Machine-learning estimates, not calculations

* monoclinic HfO2 in P21/c, P on O's site next to Zr on Hf's site: surrogate HSE06 hybrid DFT E_bind ((P_O–Zr_Hf)^{7+} formed from P_O^{7+} + Zr_Hf^{0}, energy cost of separating the pair) 0.04 eV
* 4H-silicon carbide, Cr at an interstitial site adjacent to a substitutional P impurity at the Si site: ML-predicted HSE06 hybrid DFT (remark: shallow levels aren't counted) transition level ε(+/0) measured from the VBM 2.48 eV
* alpha-alumina, Co at an interstitial site adjacent to a substitutional F impurity at the O site: estimated HSE06 hybrid DFT (remark: shallow levels aren't counted) transition level ε(2+/+) measured from the VBM 6.07 eV
* monoclinic zirconia, Co interstitial migration, net charge 0: ML-estimated HSE06 hybrid DFT migration barrier 2.04 eV
* beta-gallium oxide in C2/m, no. 12, C at an interstitial site adjacent to a substitutional Se impurity at the O site: ML-HSE06 hybrid DFT (remark: shallow levels aren't counted) transition level ε(2+/+) measured from the VBM 2.42 eV